Within ML-r2SCAN+rVV10, MgIn4P4Te in P1 is found to have a hole effective mass of 0.61 mₑ.
Within ML-r²SCAN, a neutral Ag vacancy in Sc3Ag2In in P4/mmm (Ag-rich) is found to have an E_f of 1.34 eV.
Cu5Co4Ga5Ba2 in Immm, orthorhombic was studied in ML-r²SCAN, where its plasma energy ħω_p equals 2.63 eV.
TaTc deposited on amorphous alumina was studied in ML-r²SCAN (remark: a learned potential made the glass; this method failed a lab check), where its effective work function equals 4.00 eV.
Pt3Sn (111) on top of yttrium fluoride (111) was studied in ML-r2SCAN+rVV10 with HSE06 band edges, where its Schottky barrier to the conduction band equals 4.79 eV.
RbHf10Zr2C7N6 in R-3m was studied in ML-r²SCAN, where its bulk modulus B equals 171 GPa.
Within ML-HSE, CeSrO2Br in Cmc2_1, orthorhombic is found to have a predicted band gap of 2.46 eV.
2L-MoI4O12 was studied in ML-r2SCAN+rVV10 (remark: this method failed a lab check), where its energy per unit area required to separate the layers equals 0.703 J/m².
Sc2(SeO3)3·3H2O in R3c, rhombohedral was studied in ML-r²SCAN, where its heat of formation equals -1.58 eV atom⁻¹.
V_O^0 in NaFeSe2O6 in Pnma, orthorhombic (O-rich growth conditions) was studied in ML-r2SCAN+U, where its E_f equals 2.51 eV.
Within ML-r²SCAN, largely disordered Hf3Ir deposited on amorphous silica (remark: a learned potential made the glass; this method failed a lab check) is found to have an effective work function of 3.61 eV.
Pd4IrCuLa5Ca5 in F-43m, cubic was studied in ML-r²SCAN, where its plasma energy ħω_p equals 2.24 eV.